# Estimates from a network trained on simulations for possibly hypothetical materials (not first-principles results)

ZrNi on ZnS(001) by ML-r2SCAN → specific interface energy γ_i -0.49 J/m²
Ca3Y3Zn4Rh2 in P1 by ML-HSE06 → predicted E_g 0.00 eV
Sr2BiNbO6 in P21/c, (110) surface by ML-r2SCAN → surface energy σ 0.68 J/m²
B2GaInO6 in R-3 by ML-r2SCAN → isotopically pure average lattice thermal conductivity at 300 K (r2SCAN, BTE) 14.9 W/mK
AgCsHfSe3 in Cmcm by ML-GW (G0W0 from HSE06) → predicted E_g 1.78 eV
F6InW in Fm-3m by ML-r2SCAN → predicted E_g 1.09 eV
ordered Ga0.6Al0.4N in P3m1 by ML-r2SCAN → effective mass (holes) 1.71 m₀
mawbyite (As2Fe2H2O10Pb) by ML-r2SCAN+U (remark: without LO-TO splitting) → highest Γ-point phonon frequency 3474 1/cm
Ti2Ga3 on AlGaN2(0001) by ML-r2SCAN → specific interface energy γ_i 0.56 J/m²
Rb2Bi2Si3O12 in P213 by ML-HSE06 → predicted E_g 2.91 eV
C13H12N4O7 in P-1, (011) slab by ML-r2SCAN+rVV10 → surface energy σ 0.16 J/m²
AsNbS5 in P-1, antisite sulfur on the niobium sublattice, in the growth that favours it most by ML-r2SCAN+rVV10 with HSE06 band edges (remark: further charges may be stable) → formation energy for E_F in the middle of the band gap 1.14 eV